Values estimated by a neural network for possibly hypothetical materials (not simulated directly)

monolayer Bi2Se3 on VTe2 by ML-r2SCAN+rVV10 -> unrelaxed interfacial cleavage energy 0.26 J/m²